Estimated by a model fitted to DFT

rutile SnO2, Ta on the Sn sublattice directly beside substitutional Ga on the O site / ML-HSE06 (remark: shallow levels aren't counted) / transition level above valence band (+6/+4): 0.9 eV
θ-Al2O3, S replacing an O atom next to Si in place of one Al atom / ML-HSE06 / binding energy (positive if they attract) (S_O(0) + Si_Al(-1) → S_O–Si_Al(-1)): 0.75 eV
GaN [P63mc], vacancy-assisted Cu on Ga sites (with V_Ga) in the -5 charge state, wurtzite / surrogate r2SCAN / migration barrier: 2.04 eV
4H-SiC, first-neighbour pair formed by a single N atom replacing C and a single Li atom replacing C / estimated HSE06 / binding energy evaluated at mid-gap: 1.1 eV
hafnon, HfSiO4, Y substituting for Hf with Zn on the Si sublattice as its nearest neighbour / surrogate HSE06 / energy released by the reaction Y_Hf(-1) + Zn_Si(+1) → Y_Hf–Zn_Si(0): 0.55 eV
zinc-blende SiGe [F-43m], F substituting for Ge and Co occupying one Si site side by side, an ordered alloy / ML-estimated HSE06 / stabilization energy of the pair in Co_Si(-1) + F_Ge(+1) → Co_Si–F_Ge(0): 1.38 eV
zinc-blende GaP, Mo-on-Ga substitution and an empty P lattice site on neighbouring sites / estimated HSE06 / defect-pair binding energy for Mo_Ga(+1) + v_P(+1) → Mo_Ga–v_P(+2): 0.47 eV
zinc-blende GaAs, Na_Ga-P_Ga pair / ML-HSE06 / association energy for Na_Ga(-2) + P_Ga(+2) → Na_Ga–P_Ga(0): 1.38 eV